ML estimates for known or invented materials (not simulated directly).

AlxGa1−xAs (x = 0.375)/In0.5Al0.1875Ga0.3125P heterojunction, coherently strained to (001)-oriented GaAs / ML-HSE06 + spin-orbit coupling (remark: this method failed a lab check) / conduction-band offset (second layer minus the first layer): -0.04 eV
monoclinic Pd17La7S12 (C2/m) / ML-DFT (r2SCAN) / formation energy from the elements: -1.24 eV per atom
amorphous HfO2 covered by largely disordered AlY, with 2 interfacial O atoms per nm² / ML-DFT (r2SCAN) (remark: a learned potential made the glass) / work of separation W_sep without relaxation: 3.46 J/m²
rhombohedral CaMnO3(0001) slab (R-3) / ML-r2SCAN+U+rVV10 / IP: 4.06 eV